Machine-learning estimates, not calculations

{"compound": "In2O3", "system": "Zn(i) [0], bixbyite", "method": "ML-r2SCAN", "migration barrier [eV]": 0.66}
{"compound": "rutile GeO2", "system": "diffusing Ca interstitials carrying total charge +2", "method": "estimated HSE06", "migration energy [eV]": 0.44}
{"compound": "Ge", "space_group": "Fd-3m", "system": "Hf migration by the interstitial mechanism, diamond-cubic, charge +1", "method": "surrogate r2SCAN", "migration barrier [eV]": 1.82}
{"compound": "Al2O3", "space_group": "R-3c", "system": "interstitial Ge atom, q = +2, corundum", "method": "estimated r2SCAN", "rate-limiting migration barrier [eV]": 2.46}
{"compound": "α-quartz SiO2", "system": "mobile interstitial P carrying total charge +5", "method": "ML-r2SCAN", "hopping barrier for long-range diffusion [eV]": 1.89}
{"compound": "Si", "system": "Lu_Si bound to a nearest-neighbour Si vacancy with charge -1, diamond-cubic", "method": "estimated HSE06", "rate-limiting migration barrier [eV]": 2.68}
{"compound": "zinc-blende ZnSe", "system": "Si on the Zn site paired with a Zn vacancy in the 0 charge state", "method": "ML-r2SCAN", "migration barrier [eV]": 1.95}
{"compound": "C", "space_group": "Fd-3m", "system": "Co_C–V_C complex with charge -1, diamond-cubic", "method": "ML-r2SCAN", "rate-limiting migration barrier [eV]": 7.57}